Machine-learning estimates for possibly hypothetical materials

When MgCoS2O8 in P21/c is calculated with ML-r2SCAN+U, the electron effective mass m* is 46 m₀.